1. non-crystalline Ti–Ta–Ge–O (18.6 at.% Ti, 11 at.% Ta, 1.9 at.% Ge and 68.5 at.% O): ML-r2SCAN+rVV10 (remark: a learned potential made the glass) density 5.51 g/cm³
2. amorphous As4Ta96: ML-r2SCAN+rVV10 (remark: a learned potential made the glass) density 15.47 g/cm³
3. non-crystalline Zr–Si–Ti–O (19 at.% Zr, 7.3 at.% Si, 7 at.% Ti and 66.7 at.% O): ML-r2SCAN+rVV10 (remark: a learned potential made the glass) density 4.46 g/cm³
4. non-crystalline Ta–Zr–O (24.3 at.% Ta, 5 at.% Zr and 70.7 at.% O): ML-r2SCAN+rVV10 (remark: a learned potential made the glass) density 7.27 g/cm³
5. a-CoZrTa (atomic ratio Co:Zr:Ta = 70:15:15): ML-r2SCAN (remark: a learned potential made the glass) density 10.13 g/cm³
6. non-crystalline Ga–Si–Zn–O (15.2 at.% Ga, 12.4 at.% Si, 12.4 at.% Zn and 60 at.% O): ML-r2SCAN+rVV10 (remark: a learned potential made the glass) density 4.17 g/cm³
7. non-crystalline SiAsTeSe (atomic ratio Si:As:Te:Se = 10:22:55:13): ML-r2SCAN+rVV10 (remark: a learned potential made the glass) density 4.95 g/cm³
8. non-crystalline AgGeTe (atomic ratio Ag:Ge:Te = 34:38:28): ML-r2SCAN+rVV10 (remark: a learned potential made the glass) density 6.80 g/cm³
9. non-crystalline Si–Al–Ge–O (27.9 at.% Si, 4.4 at.% Al, 1.7 at.% Ge and 65.9 at.% O): ML-r2SCAN+rVV10 (remark: a learned potential made the glass) density 2.34 g/cm³
10. amorphous Hf59Si41 oxynitride with 50% N: ML-r2SCAN+rVV10 (remark: a learned potential made the glass) density 7.30 g/cm³
11. non-crystalline MgAsTe (atomic ratio Mg:As:Te = 26:13:61): ML-r2SCAN+rVV10 (remark: a learned potential made the glass) density 4.92 g/cm³
12. amorphous Co44Zr32Hf24 oxide: ML-r2SCAN+rVV10 (remark: a learned potential made the glass) density 6.71 g/cm³
13. amorphous Si82Nb18 oxide: ML-r2SCAN+rVV10 (remark: a learned potential made the glass) density 2.57 g/cm³
14. amorphous Zn55Ga32Si8As5 oxide: ML-r2SCAN+rVV10 (remark: a learned potential made the glass) density 5.02 g/cm³
15. non-crystalline HfGeS (atomic ratio Hf:Ge:S = 5:33:62): ML-r2SCAN+rVV10 (remark: a learned potential made the glass) density 3.13 g/cm³
16. non-crystalline La–Ta–Hf–O (25.2 at.% La, 6.2 at.% Ta, 5.1 at.% Hf and 63.5 at.% O): ML-r2SCAN+rVV10 (remark: a learned potential made the glass) density 7.05 g/cm³
17. non-crystalline Ga–Sn–O (23.5 at.% Ga, 13.8 at.% Sn and 62.8 at.% O): ML-r2SCAN+rVV10 (remark: a learned potential made the glass) density 5.89 g/cm³
18. non-crystalline Al–Mg–O–N (27.9 at.% Al, 16.4 at.% Mg, 50.7 at.% O and 5 at.% N): ML-r2SCAN+rVV10 (remark: a learned potential made the glass) density 3.01 g/cm³
19. amorphous Co40P26Fe24Ta10: ML-r2SCAN (remark: a learned potential made the glass) density 8.90 g/cm³
20. a-WHf (atomic ratio W:Hf = 88:12): ML-r2SCAN+rVV10 (remark: a learned potential made the glass) density 16.46 g/cm³
21. non-crystalline Al–Si–Y–O (22.1 at.% Al, 9.5 at.% Si, 6.5 at.% Y and 61.9 at.% O): ML-r2SCAN+rVV10 (remark: a learned potential made the glass) density 3.33 g/cm³
22. non-crystalline Si–Hf–B–O (29.9 at.% Si, 2 at.% Hf, 1.7 at.% B and 66.4 at.% O): ML-r2SCAN+rVV10 (remark: a learned potential made the glass) density 2.53 g/cm³
23. amorphous Co84Ti9Nb7: ML-r2SCAN (remark: a learned potential made the glass) density 8.48 g/cm³
24. amorphous Ti65W24Co11 oxide: ML-r2SCAN+rVV10 (remark: a learned potential made the glass) density 4.81 g/cm³
25. amorphous W76Mo18La6: ML-r2SCAN (remark: a learned potential made the glass) density 15.68 g/cm³
26. non-crystalline Ga–Si–O (30.8 at.% Ga, 7.7 at.% Si and 61.5 at.% O): ML-r2SCAN+rVV10 (remark: a learned potential made the glass) density 4.50 g/cm³
27. non-crystalline Zn–Si–Zr–O (41.5 at.% Zn, 3.3 at.% Si, 2.4 at.% Zr and 52.8 at.% O): ML-r2SCAN+rVV10 (remark: a learned potential made the glass) density 5.27 g/cm³
28. non-crystalline Si–Ta–La–O (23.3 at.% Si, 7.4 at.% Ta, 1.6 at.% La and 67.6 at.% O): ML-r2SCAN+rVV10 (remark: a learned potential made the glass) density 3.69 g/cm³
29. non-crystalline Ge–Ta–Pb–La–O (14.8 at.% Ge, 9.9 at.% Ta, 6.2 at.% Pb, 3.4 at.% La and 65.7 at.% O): ML-r2SCAN+rVV10 (remark: a learned potential made the glass) density 6.26 g/cm³
30. a-Ni–Ta–Zr–Si (56 at.% Ni, 18 at.% Ta, 16 at.% Zr and 10 at.% Si): ML-r2SCAN (remark: a learned potential made the glass) density 9.92 g/cm³
31. non-crystalline Zn–Sc–O (28.3 at.% Zn, 17.4 at.% Sc and 54.3 at.% O): ML-r2SCAN+rVV10 (remark: a learned potential made the glass) density 4.83 g/cm³
32. non-crystalline Bi–Ti–La–O (25.1 at.% Bi, 6.9 at.% Ti, 6.6 at.% La and 61.4 at.% O): ML-r2SCAN+rVV10 (remark: a learned potential made the glass) density 7.44 g/cm³